Estimated by a model fitted to DFT

[surrogate HSE06 hybrid DFT] CuAu-I ordered GaInAs2, Mn–Ca complex (Mn_{i}–Ca_{Ga}), alloy with ordered site occupancy (remark: shallow levels aren't counted): (1+/0) CTL above the VBM = 0.55 eV
[ML-HSE06 hybrid DFT] low quartz (SiO2), F–Be complex (F_{i}–Be_{Si}) (remark: shallow levels aren't counted): (2−/3−) CTL above the VBM = 4.76 eV
[surrogate HSE06 hybrid DFT] Ge, Be–Cr complex (Be_{i}–Cr_{Ge}) (remark: shallow levels aren't counted): (2+/0) CTL above the VBM = 0.36 eV
[estimated HSE06 hybrid DFT] monoclinic HfO2, S–Mo complex (S_{O}–Mo_{Hf}) (remark: shallow levels aren't counted): (1+/0) CTL above the VBM = 3.08 eV
[ML-predicted HSE06 hybrid DFT] Si, interstitial vanadium complexed with a substitutional Sn dopant (remark: shallow levels aren't counted): (2+/1+) CTL above the VBM = 0.4 eV
[ML-predicted HSE06 hybrid DFT] tetragonal rutile SnO2, Fe–Hf complex (Fe_{i}–Hf_{Sn}) (remark: shallow levels aren't counted): (1+/0) CTL above the VBM = 2.74 eV
[ML-predicted HSE06 hybrid DFT] sapphire (Al2O3), Li–C complex (Li_{i}–C_{O}) (remark: shallow levels aren't counted): (3+/1+) CTL above the VBM = 2.47 eV
[estimated HSE06 hybrid DFT] wurtzite BeO [P63mc], F on O's site next to N on O's site (remark: shallow levels aren't counted): (2−/4−) CTL above the VBM = 9.43 eV
[ML-estimated HSE06 hybrid DFT] 4H-SiC [P63mc], Al on Si's site next to N on Si's site (remark: shallow levels aren't counted): (0/1−) CTL above the VBM = 2.4 eV
[estimated HSE06 hybrid DFT] hexagonal La2O3 [P-3m1], Be on La's site next to P on La's site (remark: shallow levels aren't counted): (4+/3+) CTL above the VBM = 0.24 eV
[ML-HSE06 hybrid DFT] cubic Y2O3 [Ia-3], B on Y's site next to K on Y's site (remark: shallow levels aren't counted): (1−/2−) CTL above the VBM = 1.72 eV
[surrogate HSE06 hybrid DFT] zinc-blende SiGe, S–C complex (S_{Ge}–C_{Si}), alloy with ordered site occupancy (remark: shallow levels aren't counted): (1+/0) CTL above the VBM = 0.52 eV
[surrogate HSE06 hybrid DFT] bixbyite In2O3, Ca–C complex (Ca_{In}–C_{O}) (remark: shallow levels aren't counted): (5+/3+) CTL above the VBM = 2.01 eV
[ML-predicted HSE06 hybrid DFT] rutile TiO2, O–Fe complex (O_{Ti}–Fe_{Ti}) (remark: shallow levels aren't counted): (4−/5−) CTL above the VBM = 3.35 eV
[ML-HSE06 hybrid DFT] beta-Ga2O3, N–Mo complex (N_{i}–Mo_{Ga}) (remark: shallow levels aren't counted): (4+/3+) CTL above the VBM = 0.79 eV
[estimated HSE06 hybrid DFT] ZrHfO4 [Pc], N–Fe complex (N_{i}–Fe_{Zr}), alloy with ordered site occupancy (remark: shallow levels aren't counted): (0/1−) CTL above the VBM = 2.69 eV